Values estimated by a neural network for known or invented materials (not first-principles results)

Compound; Space group; Case; Method; Ionization energy [eV]
chalcopyrite GaInAs₂ (101); -; from the bulk band edges; ML-HSE06 hybrid DFT; 5.00
YPbNaBr₆ (2-1-12); P-31c; from the bulk band edges; ML-r2SCAN+rVV10; 7.13